Estimated by a model fitted to DFT

I4/mmm Rb2HgO2(001) on Pm-3m BaZrO3(110) | ML-estimated r2SCAN+rVV10 | work of separation (WoS): 0.31 J m⁻²
tetragonal Ni2B(110)/cubic PdCu3(110) interface | ML-estimated r2SCAN+rVV10 | work of separation (WoS): 4.11 J m⁻²
orthorhombic Pt3Ge2(100)/CsCl-type NdZn(110) interface | ML-estimated r2SCAN+rVV10 | work of separation (WoS): 3.35 J m⁻²
P-6m2 WC(10-10) on Pm-3m CuAu3(100) | ML-estimated r2SCAN+rVV10 | work of separation (WoS): 3.42 J m⁻²
P4/nmm InBi(001) on Pmn21 AgCd2GaS4(100) | ML-estimated r2SCAN+rVV10 (remark: this method failed a lab check: work of separation) | work of separation (WoS): 0.54 J m⁻²
C49 ZrSi2(010)/tetragonal AlGaAs2(001) [zincblende (100)] interface | ML-estimated r2SCAN+rVV10 (remark: this method failed a lab check: work of separation) | work of separation (WoS): 2.27 J m⁻²
wurtz-stannite Cu2MgSiS4(010)/orthorhombic Al2TiO5(010) interface | ML-estimated r2SCAN+rVV10 | work of separation (WoS): 0.38 J m⁻²
W(110) deposited on rock salt-structured VC(110) | ML-estimated r2SCAN+rVV10 (remark: this method has passed no lab check, and failed one on pairs that react) | interfacial cleavage energy: 5.71 J m⁻²
fcc Pb(100)/4H-CdBr2(0001) [4H polytype] interface | ML-estimated r2SCAN+rVV10 (remark: this method failed a lab check: work of separation) | work of separation (WoS): 0.28 J m⁻²
Td-TaIrTe4(001)/cubic Ir(110) interface | ML-estimated r2SCAN+rVV10 | work of separation (WoS): 1.88 J m⁻²
tetragonal Ni3P(110)/B1 NaI(100) interface | ML-estimated r2SCAN+rVV10 (remark: this method failed a lab check: work of separation) | work of separation (WoS): 0.52 J m⁻²
hexagonal NiSb(0001)/cubic AlP(111)A interface | ML-estimated r2SCAN+rVV10 (remark: this method failed a lab check: work of separation) | work of separation (WoS): 3 J m⁻²
rhombohedral SrCN2(01-12)/tetragonal ZnSnP2(110) interface | ML-estimated r2SCAN+rVV10 | work of separation (WoS): 0.93 J m⁻²
tetragonal Fe2B(101)/hexagonal Re(0001) interface | ML-estimated r2SCAN+rVV10 | work of separation (WoS): 4.5 J m⁻²
tetragonal Pd4S(110)/hexagonal InN(10-10) interface | ML-estimated r2SCAN+rVV10 (remark: this method failed a lab check: work of separation) | work of separation (WoS): 2.61 J m⁻²
Pd(111) deposited on anti-rutile-structured Ti2N(101) | ML-estimated r2SCAN+rVV10 (remark: this method has passed no lab check, and failed one on pairs that react) | interfacial cleavage energy: 4.1 J m⁻²
L12 CuAu3(100)/trigonal Sm2O2S(0001) interface | ML-estimated r2SCAN+rVV10 (remark: this method failed a lab check: work of separation) | work of separation (WoS): 1.06 J m⁻²
orthorhombic SiSe2(010)/cubic SnF3(100) interface | ML-estimated r2SCAN+rVV10 | work of separation (WoS): 0.31 J m⁻²
tetragonal AuI(001)/rhombohedral NaLuS2(10-14) interface | ML-estimated r2SCAN+rVV10 | work of separation (WoS): 0.24 J m⁻²
fcc Au(110)/orthorhombic Si2CN4(100) interface | ML-estimated r2SCAN+rVV10 (remark: this method failed a lab check: work of separation) | work of separation (WoS): 1.05 J m⁻²
body-centered tetragonal In(001)/tetragonal CaMoO4(112) interface | ML-estimated r2SCAN+rVV10 (remark: this method failed a lab check: work of separation) | work of separation (WoS): 0.45 J m⁻²
Ba(110) on V2C(110) (ζ-Fe2N structure) | ML-estimated r2SCAN+rVV10 (remark: this method has passed no lab check, and failed one on pairs that react) | interfacial cleavage energy: 1.98 J m⁻²
P63/mmc Ru(0001) on P4132 Nb3Al2C(110) | ML-estimated r2SCAN+rVV10 | work of separation (WoS): 4.52 J m⁻²
L21 Co2FeSi(111)/tetragonal CdSiAs2(110) interface | ML-estimated r2SCAN+rVV10 (remark: this method failed a lab check: work of separation) | work of separation (WoS): 2.92 J m⁻²
Cmcm Y3Ge4(001) on C2/c LuNbO4(010) | ML-estimated r2SCAN+rVV10 (remark: this method failed a lab check: work of separation) | work of separation (WoS): 1.27 J m⁻²
orthorhombic Cu2SnTe3(010)/orthorhombic BaPd(010) interface | ML-estimated r2SCAN+rVV10 | work of separation (WoS): 1.53 J m⁻²
Li(110) deposited on In2O3(110) (bixbyite type) | ML-estimated r2SCAN+rVV10 (remark: this method failed a lab check: a work of adhesion's change between two substrates) | interfacial cleavage energy: 2.66 J m⁻²
In(101) on PtSi(111) (MnP structure) | ML-estimated r2SCAN+rVV10 (remark: this method has passed no lab check, and failed one on pairs that react) | interfacial cleavage energy: 1.74 J m⁻²
D03 Fe3Si(110)/orthorhombic Sr2Ta2O7(010) interface | ML-estimated r2SCAN+rVV10 (remark: this method failed a lab check: work of separation) | work of separation (WoS): 1.46 J m⁻²
tetragonal NbAs(101)/monoclinic TiO(201) interface | ML-estimated r2SCAN+rVV10 | work of separation (WoS): 2.36 J m⁻²
Pm-3m TiIr3(111) on P6422 TaSi2(10-11) | ML-estimated r2SCAN+rVV10 | work of separation (WoS): 4.49 J m⁻²
P4/mmm MnIr(112) on Cc Cu2SiS3(010) | ML-estimated r2SCAN+rVV10 (remark: this method failed a lab check: work of separation) | work of separation (WoS): 2.34 J m⁻²